1. TlW electrode on a-HfO$_{2}$: ML-DFT (r2SCAN) (remark: a learned potential made the glass) unrelaxed work of adhesion 0.5 J/m²
2. film of PdSn on Si (110): ML-r2SCAN with HSE06 band edges (remark: this method failed a lab check) Schottky barrier height for electrons 0.6 eV
3. melt-quenched amorphous Sb$_{43}$Ge$_{10}$Se$_{47}$: ML-r2SCAN+D3 (remark: a learned potential made the glass) ΔE$_{form}$ -0.1 eV/atom
4. orthorhombic K$_{2}$PtS$_{2}$ (011)/α-NaFeO2-type KBiS$_{2}$ (11-20) junction, coincidence cell 2: ML-r2SCAN+rVV10 (remark: this method failed a lab check) work of separation 0.5 J/m²
5. 4H-CdBr$_{2}$ (0001) [4H polytype]/fcc Cu (111) junction: ML-r2SCAN+rVV10 (remark: this method failed a lab check) work of separation 0.5 J/m²
6. melt-quenched amorphous Bi$_{56}$Fe$_{38}$H$_{6}$ (2.348 g/cm3): ML-r2SCAN+rVV10 (remark: a learned potential made the glass) modulus of elasticity 53 GPa
7. film of MgLa on SiGe (001): ML-r2SCAN with HSE06 band edges (remark: this method failed a lab check) Schottky barrier height for electrons 0.3 eV
8. HfAl$_{3}$Co$_{7}$Pt$_{5}$ in C2/m, #12: ML-DFT (r2SCAN) bare plasma frequency ω$_{pl}$ 3.6 eV
9. La$_{3}$CoGa$_{2}$ in P4/mmm, #123: ML-DFT (r2SCAN) predicted bandgap energy 0.0 eV
10. amorphous Lu62W29Hf9 oxide: ML-r2SCAN+rVV10 (remark: a learned potential made the glass) per-atom formation energy -3.2 eV/atom
11. CaSnO$_{3}$ (001) (orthorhombic perovskite type)/Cr (110) interface: ML-r2SCAN+rVV10 with HSE06 band edges Schottky barrier height for electrons 0.1 eV
12. Fe2P-type Pd$_{2}$Si (0001)/hexagonal Hf (0001) junction: ML-r2SCAN+rVV10 (remark: this method failed a lab check) work of separation 4.2 J/m²